Calculated results with some random noise added

Within approximate HSE06, B on Mg's site next to N on O's site in rock-salt MgO is found to have a binding energy (positive if they attract) (B_Mg(-1) + N_O(-1) → B_Mg–N_O(-2)) of 1.28 eV.

The H interstitial next to a single Mg atom replacing Al in alpha-Al2O3 (space group R-3c) was studied in approximate HSE06, where its binding energy at E_F = mid-gap equals 0.58 eV.

A single Nb atom replacing Ti next to a single O vacancy in anatase TiO2 was studied in approximate HSE06, where its binding energy (positive if they attract) (Fermi level at mid-gap) equals -0.74 eV.

The Cl_O-Mg_Zr pair in monoclinic ZrO2 (space group P21/c) was studied in approximate HSE06 (remark: the host may rearrange around Cl_O–Mg_Zr(+1)), where its reaction energy gain for Cl_O(+1) + Mg_Zr(0) → Cl_O–Mg_Zr(+1) equals 1.31 eV.

B replacing a Ga atom paired with interstitial Be in wurtzite GaN (space group P63mc) was studied in approximate HSE06, where its charge-conserving binding energy for B_Ga(0) + Be_i(+2) + 2 e⁻ → B_Ga–Be_i(0) equals 1.63 eV.

Within approximate HSE06, the Si_Hf-W_Hf complex in HfZrO4 (space group Pc) (an ordered alloy) is found to have a reaction energy gain for Si_Hf(0) + W_Hf(0) → Si_Hf–W_Hf(0) of -0.05 eV.

Within approximate HSE06, Ta on Hf's site next to Y on Hf's site in polar orthorhombic HfO2 (remark: some electrons of Ta_Hf–Y_Hf(-5) may be the host's own; Ta_Hf–Y_Hf(-5) may not be converged; some electrons of Ta_Hf(-4) may be the host's own) is found to have an energy released by the reaction Ta_Hf(-4) + Y_Hf(-1) → Ta_Hf–Y_Hf(-5) of -0.24 eV.

Al at a Sn site paired with Zn replacing a Sn atom in tetragonal rutile SnO2 was studied in approximate HSE06, where its reaction energy gain for Al_Sn(-1) + Zn_Sn(-2) → Al_Sn–Zn_Sn(-3) equals -0.68 eV.

Within approximate HSE06, interstitial H beside a Ga atom occupying an As site in zinc-blende GaAs is found to have an equilibrium binding energy at the conduction band's bottom of 0.43 eV.

Within approximate HSE06, the B vacancy beside Si replacing a B atom in BN (space group F-43m) is found to have a binding energy (positive if they attract) (Si_B(+1) + v_B(-1) → Si_B–v_B(0)) of 1.53 eV.

Within approximate HSE06, the nearest-neighbour configuration of Cl occupying one O site and a single C atom replacing O in β-Ga2O3 (space group C2/m) is found to have a pair binding energy at total charge +1 of 0.22 eV.

Within approximate HSE06, the P monovacancy directly beside a vacancy left by a missing In atom in ZB InP (remark: v_In(0) can rearrange into a lower defect; the host may rearrange around v_In(0); v_In can rearrange into a lower defect) is found to have a binding energy in the neutral charge state of 2.99 eV.

A Cl_S substitution beside a C_S substitution in 2H-MoS2 was studied in approximate HSE06, where its binding energy of the -1 complex equals 0.76 eV.

A nearest-neighbor pair of a V_Ge vacancy and Si substituting for Ge in hexagonal GeO2 was studied in approximate HSE06 (remark: Si_Ge–v_Ge(-4) may not be converged; Si_Ge–v_Ge can rearrange into a lower defect; v_Ge(-4) may not be converged; v_Ge can rearrange into a lower defect), where its binding energy (attraction positive) for Si_Ge(0) + v_Ge(-4) → Si_Ge–v_Ge(-4) equals -0.38 eV.

Within approximate HSE06, a single As vacancy next to the Be_Ga substitutional defect in CuAu-I ordered InGaAs2 (space group P-4m2) (an ordered alloy) is found to have a binding energy with the Fermi level at the conduction band's bottom of 0.47 eV.

La on Hf's site next to N on O's site in zircon-type HfSiO4 was studied in approximate HSE06 (remark: La_Hf–N_O(+4) may not be converged; the host may rearrange around La_Hf–N_O(+4); N_O(+5) may not be converged; the host may rearrange around N_O(+5)), where its pair binding energy at total charge +4 equals 2.05 eV.

The Hf_Y-V_O pair in cubic Y2O3 (space group Ia-3) was studied in approximate HSE06, where its binding energy of the pair in charge state -2 equals 0.28 eV.

A single B atom replacing Ge paired with a single In atom replacing Ge at nearest-neighbour distance in diamond-cubic Ge (space group Fd-3m) was studied in approximate HSE06, where its binding energy with pair and constituents neutral equals 0.5 eV.

A complex of the N-on-Si substitution and Sb substituting for Si at nearest-neighbour separation in diamond cubic Si was studied in approximate HSE06, where its pair binding energy at total charge 0 equals 1.64 eV.

P on Se's site next to a vacancy of W in 2H-WSe2 (space group P63/mmc) was studied in approximate HSE06 (remark: P_Se–v_W(0) can rearrange into a lower defect; P_Se–v_W can rearrange into a lower defect), where its binding energy (positive if they attract) (P_Se(0) + v_W(0) → P_Se–v_W(0)) equals 0.76 eV.

The N_O-Na_i pair in α-quartz SiO2 (space group P3221) was studied in approximate HSE06, where its neutral-state association energy equals 5.61 eV.

Within approximate HSE06, Al on the Si site paired with a Hf atom occupying a Si site in β-Si3N4 is found to have a stabilization energy of the pair in Al_Si(-1) + Hf_Si(0) → Al_Si–Hf_Si(-1) of 0.36 eV.

Within approximate HSE06, a complex of Be substituting for Ga and a missing Ga atom in cubic GaSb is found to have a binding energy for E_F pinned at the conduction band's bottom of -0.61 eV.

Within approximate HSE06, a vacant Ti site beside a missing O atom in tetragonal SrTiO3 (remark: sensitive to the host's soft mode; the perfect host can distort, which the reference lacks; the host may rearrange around v_O–v_Ti(+1); the host may rearrange around v_Ti(-1); v_Ti can rearrange into a lower defect) is found to have a binding energy (positive if they attract) (v_O(+2) + v_Ti(-1) → v_O–v_Ti(+1)) of 1.34 eV.

Within approximate HSE06, W on the In site paired with a V_In vacancy in bixbyite In2O3 (space group Ia-3) (remark: the host may rearrange around W_In–v_In(+3); v_In(+2) can rearrange into a lower defect; the host may rearrange around v_In(+2)) is found to have a binding energy when E_F lies at the host's own trapped hole's level of 0.3 eV.

Within approximate HSE06, a single Si vacancy and substitutional As on the Si site on neighbouring sites in SiGe, ordered as zinc blende (the real alloy is random) (remark: As_Si–v_Si(-2) can rearrange into a lower defect) is found to have a binding energy of the -2 complex of 0.94 eV.

Al on Ga's site next to a vacancy of Ga in InGaZnO4 (space group P2/m) (an ordered alloy) was studied in approximate HSE06 (remark: the host may rearrange around Al_Ga–v_Ga(0); Al_Ga–v_Ga can rearrange into a lower defect; the host may rearrange around v_Ga(0); v_Ga can rearrange into a lower defect), where its charge-conserving binding energy for Al_Ga(0) + v_Ga(0) → Al_Ga–v_Ga(0) equals 0.1 eV.

Within approximate HSE06, interstitial H next to interstitial N in 2H-AlN (remark: H_i–N_i(-4) may not be converged) is found to have an association energy for H_i(-1) + N_i(-3) → H_i–N_i(-4) of -0.81 eV.

Within approximate HSE06, a complex of a Ge_La substitution and interstitial H in A-type La2O3 (remark: the host may rearrange around Ge_La–H_i(-2)) is found to have a fixed-charge binding energy (q = -2) of 0.49 eV.

The Al_Si-Al_Si complex in Si2N2O (space group Cmc21) was studied in approximate HSE06, where its binding energy of the complex formed via Al_Si(0) + Al_Si(0) → Al_Si–Al_Si(0) equals -0.22 eV.

O on C's site next to Sc on Si's site in 4H-SiC was studied in approximate HSE06, where its binding energy for E_F pinned at the valence band's top equals 1.64 eV.

An As atom occupying a B site paired with Si on the B site in c-BAs was studied in approximate HSE06, where its complex binding energy with E_F at the conduction band's bottom equals 0.4 eV.